# Learned estimates of DFT results for possibly hypothetical materials (not calculations)

Compound & Space group & Method & Remark & Result \\
\hline
rhombohedral Ga2Mg2La2Sr & R-3m, rhombohedral & ML-DFT (r2SCAN) & - & interband ε2 (0.75 eV) 29 \\
Na4AgBr3F22 & R-3m & ML-DFT (r2SCAN) & - & elastic constant (C33) 38 GPa \\
rhombohedral S2RhAl3 & R-3m, rhombohedral & ML-DFT (r2SCAN) & - & resistivity times mean free path 23 ×10⁻¹⁶ Ω m² \\
triclinic In2CoF6 & P-1, triclinic & ML-r²SCAN+U & - & distance to the next conduction band of its spin 0.6 eV \\
orthorhombic MoFe2O6 & Pbcn, orthorhombic & ML-r²SCAN+U & - & hole density of states mass 5 m_e \\
monoclinic Hg2Ca2As2O & C2/m, monoclinic & ML-DFT (r2SCAN) & - & predicted gap slope with log volume -1.1 eV \\
monoclinic cesium antimony bromide & Pm, monoclinic & ML-r²SCAN with spin–orbit coupling & - & valence spin splitting coefficient α 0.132 eV Å \\
monoclinic GaIn2CuSiAs5 & Cm, monoclinic & ML-DFT (r2SCAN) & - & states at Fermi level 0.29 per eV per atom \\
monoclinic MoVAgTeO8 & C2, monoclinic & ML-DFT (r2SCAN) & - & gap slope with pressure -84 meV/GPa \\
tetragonal AuPdCaP2 & I-4m2, tetragonal & ML-DFT (r2SCAN) & probably metallic, and in good metals electrons carry most of the heat & minimum lattice thermal conductivity 0.75 W/(m K) \\
rhombohedral V2RuO5 & R-3m, rhombohedral & ML-r²SCAN+U & - & hydrostatic bulk modulus 233 GPa \\
orthorhombic SrCaGe(100) covered by hexagonal TiB2(10-11) & - & ML-r²SCAN+rVV10 with HSE06 band edges & this method failed a lab check & hole barrier 0.4 eV \\
Ce15Cu6Ni9Sb20 & R3 & ML-hybrid DFT (HSE06) & - & predicted band gap with spin-orbit coupling 0.1 eV \\
triclinic La8Ni6Ag3PRh2 & P1, triclinic & ML-DFT (r2SCAN) & - & highest plasma frequency 2.1 eV \\
monoclinic IrAl3Sr & P2_1/m, monoclinic & ML-DFT (r2SCAN) & - & states at Fermi level with spin-orbit coupling 0.41 per eV per atom \\
orthorhombic Th3La3Si4 & Amm2, orthorhombic & ML-DFT (r2SCAN) & - & elastic constant (C13) 45 GPa \\